Compound; Space group; Method; Predicted electronic band gap [eV]
hexagonal Fe₄W; #194; ML-r²SCAN; 0.00
RbSrLa(PO4)2; P64; ML-r2SCAN+rVV10; 5.34